Surrogate-model predictions

wurtzite gallium nitride [P6_3mc], Ga_i-Cu_Ga associate
functional: estimated DFT-HSE06
pairing energy for Cu_Ga^2- + Ga_i^3+ → (Cu_Ga–Ga_i)^+ (energy released on pairing): 5.08 eV

o-hafnium oxide [Pca2_1], Lu_Hf-Lu_Hf associate
functional: ML-DFT-HSE06
pairing energy for neutral defects (energy released on pairing): 0.73 eV

periclase (magnesium oxide), N_O-Be_Mg associate
functional: ML-DFT-HSE06
pairing energy for Be_Mg^0 + N_O^+ → (Be_Mg–N_O)^+ (energy released on pairing): 0.92 eV

zinc-blende silicon carbide, Fe_C-Al_Si associate
functional: ML-estimated DFT-HSE06
pairing energy for neutral defects (energy released on pairing): 1.95 eV

diamond cubic silicon [Fd-3m], vanadium at an interstitial site neighboring substitutional Cl
functional: ML-estimated DFT-HSE06
pairing energy for Cl_Si^0 + vanadium_i^+ → (Cl_Si–vanadium_i)^+ (energy released on pairing): 1.71 eV

corundum (alumina), F_i-N_O associate
functional: ML-DFT-HSE06
pairing energy for N_O^0 + F_i^- → (N_O–F_i)^- (energy released on pairing): 0.37 eV

HfZrO4 (HZO) [Pc], Cu_Hf-Be_Hf associate, ordered alloy phase
functional: ML-predicted DFT-HSE06
pairing energy for Be_Hf^2- + Cu_Hf^3- → (Be_Hf–Cu_Hf)^5- (energy released on pairing): -0.36 eV

quartz (silica) [P3_221], N_O-Ga_O associate
functional: surrogate DFT-HSE06
pairing energy for neutral defects (energy released on pairing): 2.82 eV

InGaZnO4 (IGZO) [P2/m], Sc_Ga-B_In associate, ordered alloy phase
functional: ML-estimated DFT-HSE06
pairing energy for B_In^2+ + Sc_Ga^0 → (B_In–Sc_Ga)^2+ (energy released on pairing): 0.3 eV

2H-WS2 [P63/mmc], Ba on W's site next to interstitial vanadium (V, which isn't a vacancy)
functional: surrogate DFT-HSE06
pairing energy for neutral defects (energy released on pairing): 2.85 eV

cubic gallium arsenide, Ni_i-Mn_i associate
functional: ML-DFT-HSE06
pairing energy for Mn_i^2+ + Ni_i^0 → (Mn_i–Ni_i)^2+ (energy released on pairing): 0.25 eV

2H-molybdenum disulfide, C_i-Cu_Mo associate
functional: ML-predicted DFT-HSE06
pairing energy for Cu_Mo^- + C_i^2+ → (Cu_Mo–C_i)^+ (energy released on pairing): 2.31 eV

rutile SnO2 [P42/mnm], Ga on Sn's site next to interstitial Li
functional: surrogate DFT-HSE06
pairing energy for Ga_Sn^- + Li_i^+ → (Ga_Sn–Li_i)^0 (energy released on pairing): 0.72 eV

m-zirconia, Cr_i-N_O associate
functional: ML-predicted DFT-HSE06
pairing energy for N_O^- + Cr_i^2+ → (N_O–Cr_i)^+ (energy released on pairing): 1.12 eV

hexagonal boron nitride, V_N-Nb_B associate
functional: ML-estimated DFT-HSE06
pairing energy for Nb_B^0 + V_N^0 → (Nb_B–V_N)^0 (energy released on pairing): 4.31 eV

3C-gallium phosphide, Zn_Ga-C_P associate
functional: ML-predicted DFT-HSE06
pairing energy for C_P^- + Zn_Ga^- + h⁺ → (C_P–Zn_Ga)^- (energy released on pairing): -0.18 eV

w-aluminum nitride, Ga_N-Fe_Al associate
functional: ML-predicted DFT-HSE06
pairing energy for Fe_Al^0 + Ga_N^2+ → (Fe_Al–Ga_N)^2+ (energy released on pairing): 1.52 eV

α-SnO [P4/nmm], In on Sn's site next to S on O's site
functional: ML-predicted DFT-HSE06
pairing energy for In_Sn^- + S_O^0 + h⁺ → (In_Sn–S_O)^0 (energy released on pairing): 0.25 eV

cubic BAs [F-43m], Se on As's site next to interstitial Fe
functional: ML-DFT-HSE06
pairing energy for Se_As^+ + Fe_i^+ → (Se_As–Fe_i)^2+ (energy released on pairing): -0.43 eV

beta-Ga2O3 [C2/m], Zr on Ga's site next to interstitial K
functional: ML-DFT-HSE06
pairing energy for neutral defects (energy released on pairing): -0.35 eV

β-silicon nitride [P6_3/m], V_N-Ca_Si associate
functional: ML-DFT-HSE06
pairing energy for EF at midgap (energy released on pairing): 3.69 eV

wurtzite ZnO [P63mc], F on O's site next to Sc on Zn's site
functional: ML-DFT-HSE06
pairing energy for F_O^+ + Sc_Zn^+ → (F_O–Sc_Zn)^2+ (energy released on pairing): -0.66 eV

bixbyite yttrium oxide, F_i-Fe_Y associate
functional: surrogate DFT-HSE06
pairing energy for Fe_Y^+ + F_i^0 → (Fe_Y–F_i)^+ (energy released on pairing): 0.59 eV

wurtzite BeO [P63mc], Ge on Be's site next to Li on Be's site
functional: surrogate DFT-HSE06
pairing energy for Ge_Be^2+ + Li_Be^- → (Ge_Be–Li_Be)^+ (energy released on pairing): 1.32 eV